Formula, Space group, Case, Functional, Remark, Result
Si0.625Ge0.375/Al0.625Ga0.375As0.5P0.5 on GaAs(001), -, -, ML-HSE06+SOC, this method failed a lab check, conduction band discontinuity ΔE_c (positive if higher in Al0.625Ga0.375As0.5P0.5) 0.3 eV
monoclinic OsPTe, #14, (011)-oriented surface, ML-r2SCAN+rVV10, -, ionization potential (IP) 5.0 eV
orthorhombic ZnCO3, #33, -, ML-r2SCAN+U, -, average electron effective mass 0.6 m_0
monoclinic PdBrCl, #14, -, ML-DFT-HSE06, -, predicted energy band gap 2.1 eV
rhombohedral BiSb2As, #160, -, ML-DFT-r2SCAN, -, ω_p 2.0 eV
orthorhombic TiMnMg2O5, #46, -, "ML-HSE06, on the structure from r2SCAN+U", -, ε_∞ 3.9
Ga8As7P, F-43m, C on P's site, ML-DD-RSH-CAM, further charges may be stable, acceptor level (0/-) above E_v 0.0 eV
orthorhombic CdMg3RbSb3, #25, (110)-oriented surface, ML-r2SCAN+rVV10, -, ionization potential (IP) 4.0 eV
Ru(0001)/litharge-structured PbO(001), -, -, ML-r2SCAN+rVV10, this method failed a lab check, W_sep 1.1 J/m²
"germanium-silicon-tellurium-sulfur glass (27 at.% Ge, 52 at.% Si, 4 at.% Te and 17 at.% S)", -, -, ML-DFT-r2SCAN, a learned potential made the glass, static dielectric constant 15
Ni2Si(001) [Pnma] on InSe(0001) [P-6m2], -, -, ML-r2SCAN+rVV10, this method failed a lab check, W_sep 0.8 J/m²
"silicon-arsenic-sulfur glass (5 at.% Si, 36 at.% As and 59 at.% S)", -, -, ML-r2SCAN+D3, a learned potential made the glass, per-atom formation energy -0.2 eV/atom
trigonal Mg3Sr2S5, #143, "(10-11)-oriented surface, from the bulk band edges", ML-r2SCAN+rVV10, -, ionization potential (IP) 5.1 eV
tetragonal B7GaAs8, #111, -, ML-DFT-HSE06, -, predicted energy band gap 1.4 eV
orthorhombic NiFe2Ge2, #51, -, ML-DFT-r2SCAN, -, ω_p 2.8 eV
BaLa2WO7, P21/c, -, ML-DFT-r2SCAN, -, average electron effective mass 4 m_0
rhombohedral Ca2NH, #166, (01-18)-oriented surface, ML-DFT-r2SCAN, -, ionization potential (IP) 3.1 eV
Zr-Al-Ti-O glass (cation ratio Zr:Al:Ti = 66:27:7), -, -, ML-r2SCAN+rVV10, a learned potential made the glass, elastic modulus 142 GPa
amorphous Si23As9Se68, -, -, an ML model of a learned potential, -, density ρ 3.3 g cm⁻³
RbFe2I3, Cmcm, -, ML-DFT-HSE06, -, ε_∞ 4.4
tetragonal Sn5Co6Mn, #109, -, ML-DFT-r2SCAN, -, E_form 0.1 eV/atom
Rb2Mn2In6As2Se, Fmm2, -, ML-r2SCAN+rVV10, -, E_form -0.4 eV/atom
tetragonal LiLaOS, #129, -, ML-DFT-r2SCAN, -, ε_∞ 4.7
monoclinic AlLiSi2O6, #15, tantalum atom occupying an aluminum lattice site, ML-r2SCAN with HSE06 band edges, further charges may be stable, donor level (+/0) above E_v 5.5 eV
monoclinic C2H5N4Bi, #4, -, ML-r2SCAN+rVV10, -, bulk modulus K 18 GPa
tetragonal Rh5ZrY4, #123, -, ML-DFT-r2SCAN, -, shear modulus μ 36 GPa
MgB2C2, Cmce, interstitial C, ML-DFT-HSE06, further charges may be stable, donor level (+/0) above E_v 0.3 eV
triclinic Hf3GeO8, #2, (110)-oriented surface, ML-DFT-r2SCAN, -, ionization potential (IP) 7.0 eV
Li(111) [Im-3m] contact to Ag2SO4(001) [Fddd], -, -, ML-r2SCAN+rVV10 with HSE06 band edges, this method failed a lab check, Schottky barrier to the conduction band 0.6 eV
rhombohedral VNb2TaSe8, #160, -, ML-r2SCAN+rVV10, -, ω_p 1.5 eV
orthorhombic Mn2MoB4, #71, (001)-oriented surface, ML-DFT-r2SCAN, -, surface energy σ 2.3 J/m²
cubic Fe, #225, isolated Ir solute atom, ML-DFT-r2SCAN, -, solution energy relative to the elemental solute -0.2 eV